{"formula": "film of P-6m2 WC (10-10) on I-42d CuBS2 (101)", "xc": "ML-r2SCAN+rVV10", "remark": "this method failed a lab check", "W_sep [J m⁻²]": 1.70}
{"formula": "Cmcm ZrSi2(010) on P21212 Pd7Se4(110)", "xc": "ML-r2SCAN+rVV10", "remark": "this method failed a lab check", "W_sep [J m⁻²]": 3.28}
{"formula": "film of Pm-3m MgPd (110) on P6_3/mmc C (0001)", "xc": "ML-r2SCAN+rVV10", "remark": "this method failed a lab check", "W_sep [J m⁻²]": 0.44}
{"formula": "film of I4/mmm In (101) on F-43m ScPtSb (110)", "xc": "ML-r2SCAN+rVV10", "remark": "this method failed a lab check", "W_sep [J m⁻²]": 1.46}
{"formula": "film of P-3m1 BaMg2Bi2 (10-11) on Cmcm Ta3N5 (110)", "xc": "ML-r2SCAN+rVV10", "remark": "this method failed a lab check", "W_sep [J m⁻²]": 0.90}
{"formula": "film of P4/mmm BaNb4O6 (001) on Pna2_1 ZnGeN2 (010)", "xc": "ML-r2SCAN+rVV10", "remark": "this method failed a lab check", "W_sep [J m⁻²]": 1.79}
{"formula": "film of Pa-3 CoS2 (100) on Pnnm NiSb2 (101)", "xc": "ML-r2SCAN+rVV10", "remark": "this method failed a lab check", "W_sep [J m⁻²]": 0.79}
{"formula": "film of Pm-3m LaPd3 (111) on P6_322 BaAl2O4 (0001)", "xc": "ML-r2SCAN+rVV10", "remark": "this method failed a lab check", "W_sep [J m⁻²]": 1.80}
{"formula": "film of Fm-3m Al (110) on Fd-3m ZnCr2O4 (111)", "xc": "ML-r2SCAN+rVV10", "remark": "this method failed a lab check", "W_sep [J m⁻²]": 2.28}
{"formula": "film of R-3m MgCN2 (01-12) on P4/nmm SnO (001)", "xc": "ML-r2SCAN+rVV10", "remark": "this method failed a lab check", "W_sep [J m⁻²]": 0.24}
{"formula": "film of Fm-3m HfO2 (110) on Fm-3m Xe (111)", "xc": "ML-r2SCAN+rVV10", "remark": "this method failed a lab check", "W_sep [J m⁻²]": 0.24}
{"formula": "film of P6_3/mmc Dy (0001) on P-3m1 Ag2BaS2 (0001)", "xc": "ML-r2SCAN+rVV10", "remark": "this method failed a lab check", "W_sep [J m⁻²]": 2.32}
{"formula": "film of R3m MoS2 (0001) on Pmmn Cu3Ge (100), lattice match 4", "xc": "ML-r2SCAN+rVV10", "remark": "this method failed a lab check", "W_sep [J m⁻²]": 0.58}
{"formula": "film of Pnma BiF3 (100) on Fd-3m ZnAl2O4 (110)", "xc": "ML-r2SCAN+rVV10", "remark": "this method failed a lab check", "W_sep [J m⁻²]": 2.04}
{"formula": "film of Fm-3m Al (111) on P-3m1 La2O2Se (0001)", "xc": "ML-r2SCAN+rVV10", "remark": "this method failed a lab check", "W_sep [J m⁻²]": 0.97}
{"formula": "film of Pnma PtGe (001) on Fm-3m LuN (100)", "xc": "ML-r2SCAN+rVV10", "remark": "this method failed a lab check", "W_sep [J m⁻²]": 1.58}
{"formula": "film of P6_3/mmc AlTi4N3 (0001) on Fm-3m Rb2Se (110)", "xc": "ML-r2SCAN+rVV10", "remark": "this method failed a lab check", "W_sep [J m⁻²]": 1.24}
{"formula": "Fm-3m CaSe(100) on Pbam Sm2Al4O9(100)", "xc": "ML-r2SCAN+rVV10", "remark": "this method failed a lab check", "W_sep [J m⁻²]": 0.82}
{"formula": "film of Cmcm Ta3N5 (110) on R3m InGaZnO4 (11-20)", "xc": "ML-r2SCAN+rVV10", "remark": "this method failed a lab check", "W_sep [J m⁻²]": 1.63}
{"formula": "film of Fm-3m LiF (100) on P6_3/mmc MoTe2 (0001)", "xc": "ML-r2SCAN+rVV10", "remark": "this method failed a lab check", "W_sep [J m⁻²]": 0.27}
{"formula": "Pnma PtSi(100) on P6/mmm TiB2(0001)", "xc": "ML-r2SCAN+rVV10", "remark": "this method failed a lab check", "W_sep [J m⁻²]": 4.72}
{"formula": "film of Pbcn Mo2C (101) on R-3m Ba3As2O8 (01-12)", "xc": "ML-r2SCAN+rVV10", "remark": "this method failed a lab check", "W_sep [J m⁻²]": 1.36}
{"formula": "film of Fm-3m PbS (110) on R-3m Ba3Nb2O8 (0001)", "xc": "ML-r2SCAN+rVV10", "remark": "this method failed a lab check", "W_sep [J m⁻²]": 0.59}
{"formula": "film of R-3m YOF (0001) on R-3c InF3 (10-14)", "xc": "ML-r2SCAN+rVV10", "remark": "this method failed a lab check", "W_sep [J m⁻²]": 1.19}
{"formula": "Pm-3m TbHg(110) on Pnma SrHfO3(010)", "xc": "ML-r2SCAN+rVV10", "remark": "this method failed a lab check", "W_sep [J m⁻²]": 1.76}
{"formula": "Pm-3m YAg(110) on Pmc21 AlInN2(010) [wurtzite (10-10)]", "xc": "ML-r2SCAN+rVV10", "remark": "this method failed a lab check", "W_sep [J m⁻²]": 2.76}
{"formula": "film of Pm-3m NdHg (110) on Pm-3m MgAg (100)", "xc": "ML-r2SCAN+rVV10", "remark": "this method failed a lab check", "W_sep [J m⁻²]": 2.00}
{"formula": "film of P-3m1 NiTe2 (0001) on Immm Nb3B4 (001)", "xc": "ML-r2SCAN+rVV10", "remark": "this method failed a lab check", "W_sep [J m⁻²]": 2.57}
{"formula": "film of R-3m GeSb2Te4 (0001) on Pm-3m RuAl (110)", "xc": "ML-r2SCAN+rVV10", "remark": "this method failed a lab check", "W_sep [J m⁻²]": 1.71}
{"formula": "Pm-3m KZnF3(100) on C2/m Ga2O3(100)", "xc": "ML-r2SCAN+rVV10", "remark": "this method failed a lab check", "W_sep [J m⁻²]": 1.33}
{"formula": "film of Fm-3m ScSb (100) on Fm-3m CaF2 (110)", "xc": "ML-r2SCAN+rVV10", "remark": "this method failed a lab check", "W_sep [J m⁻²]": 0.61}
{"formula": "Pnma TiB(001) on Fd-3m Pd13Te3(111)", "xc": "ML-r2SCAN+rVV10", "remark": "this method failed a lab check", "W_sep [J m⁻²]": 4.50}